Estimated by a model fitted to DFT

1. wurtzite gallium nitride, Fe substituting for Ga neighboring a Na interstitial: estimated HSE06 (remark: shallow levels aren't counted) (0/+) charge transition level above the VBM 2.04 eV
2. o-hafnium oxide (Pca2_1, orthorhombic), Si substituting for Hf neighboring a vanadium interstitial: ML-estimated HSE06 (remark: shallow levels aren't counted) (-/0) charge transition level above the VBM 4.63 eV
3. IGZO (P2/m, monoclinic), Nb substituting for In neighboring W substituting for Zn, an ordered alloy: surrogate HSE06 (remark: shallow levels aren't counted) (4+/5+) charge transition level above the VBM 1.6 eV
4. diamond-cubic germanium (Fd-3m, cubic), substitutional La dopant neighboring a substitutional Si dopant: ML-HSE06 (remark: shallow levels aren't counted) (-/0) charge transition level above the VBM 0.24 eV
5. 4H-silicon carbide, H substituting for C neighboring Ti substituting for Si: ML-predicted HSE06 (remark: shallow levels aren't counted) (-/0) charge transition level above the VBM 1.17 eV
6. diamond cubic Si (Fd-3m), P on Si's site next to interstitial Si: ML-estimated HSE06 (remark: shallow levels aren't counted) (0/+) charge transition level above the VBM 0.44 eV
7. theta-Al2O3 (C2/m), interstitial C next to interstitial H: ML-predicted HSE06 (remark: shallow levels aren't counted) (3-/-) charge transition level above the VBM 6.03 eV
8. w-aluminum nitride, C substituting for Al neighboring Mn substituting for Al: surrogate HSE06 (remark: shallow levels aren't counted) (-/0) charge transition level above the VBM 4.37 eV
9. ordered Hf0.5Zr0.5O2 (Pc, monoclinic), Re substituting for Hf neighboring Si substituting for Hf, an ordered alloy: ML-predicted HSE06 (remark: shallow levels aren't counted) (2+/3+) charge transition level above the VBM 2.61 eV
10. A-type lanthanum oxide, N substituting for O neighboring Si substituting for La: surrogate HSE06 (remark: shallow levels aren't counted) (3+/4+) charge transition level above the VBM 1.78 eV
11. alpha-quartz silica, Sn substituting for Si neighboring a vacancy on the Si sublattice: ML-HSE06 (remark: shallow levels aren't counted) (4-/2-) charge transition level above the VBM 5.72 eV
12. alpha-SnO (P4/nmm), Al on Sn's site next to P on O's site: ML-HSE06 (remark: shallow levels aren't counted) (0/+) charge transition level above the VBM 0.1 eV